Rough figures, taken from calculations and perturbed at random

approximate HSE06 gives Mg on the Sc sublattice in the first coordination shell of a single N atom replacing O in cubic Sc2O3 (space group Ia-3) a binding energy with the Fermi level at mid-gap of -1.02 eV.
approximate HSE06 gives an Al atom occupying a Si site next to an Al atom occupying a Si site in alpha-quartz SiO2 (space group P3221) a pair binding energy (Al_Si(-1) + Al_Si(0) → Al_Si–Al_Si(-1)) of 0.62 eV.
approximate HSE06 predicts that a single As atom replacing Si paired with Se on the Si sublattice at nearest-neighbour distance in silicon has a complex binding energy for total charge 0 of 0.98 eV.
approximate HSE06 predicts that an extra H atom between lattice sites adjacent to the O-on-N substitution in wurtzite GaN has a defect-pair binding energy for O_N(+1) + H_i(-1) → O_N–H_i(0) of 1.59 eV.
approximate HSE06 gives a complex of one Hf atom in place of a host Y atom and the Ge_Y substitutional defect at nearest-neighbour separation in cubic Y2O3 a binding energy (attraction positive) for Ge_Y(-1) + Hf_Y(+1) → Ge_Y–Hf_Y(0) of 0.56 eV.
approximate HSE06 predicts that F on C's site next to Sc on Si's site in 4H-SiC has a pair binding energy for a Fermi level at the valence band's top of 2.22 eV.
approximate HSE06 predicts that B substituting for Mg as a nearest neighbour of the Mg monovacancy in MgO (space group Fm-3m) has a binding energy of the complex formed via B_Mg(+1) + v_Mg(+1) → B_Mg–v_Mg(+2) of 0.69 eV.
approximate HSE06 gives the W_In-Zn_Ga pair in crystalline InGaZnO4, with Ga and Zn ordered in rows an energy released by the reaction W_In(+2) + Zn_Ga(-1) → W_In–Zn_Ga(+1) of 0.6 eV.
approximate HSE06 gives a nearest-neighbor pair of Cu in place of one Ga atom and B at a Ga site in zinc-blende GaAs a binding energy (Fermi level at the conduction band's bottom) of 0.26 eV.
approximate HSE06 predicts that a nearest-neighbor pair of O on the F site and La on the Ca site in CaF2 (space group Fm-3m) (remark: the host may rearrange around La_Ca–O_F(-2); the host may rearrange around La_Ca(-2); some electrons of La_Ca(-2) may be the host's own; a lower state of La_Ca(-2) may be missing) has a Fermi-level-dependent binding energy at the conduction band's bottom of -0.35 eV.
approximate HSE06 predicts that a complex of zinc at a gallium site and substitutional zinc on the gallium sublattice in cubic GaP has a stabilization energy of the pair in Zn_Ga(-1) + Zn_Ga(-1) → Zn_Ga–Zn_Ga(-2) of -0.12 eV.
approximate HSE06 gives a nearest-neighbor pair of the tin vacancy and niobium substituting for tin in rutile SnO2 (remark: Nb_Sn–v_Sn(+1) can rearrange into a lower defect; the host may rearrange around Nb_Sn–v_Sn(+1); Nb_Sn–v_Sn can rearrange into a lower defect; v_Sn(0) can rearrange into a lower defect; the host may rearrange around v_Sn(0); v_Sn can rearrange into a lower defect) a binding energy of the +1 complex of 1.97 eV.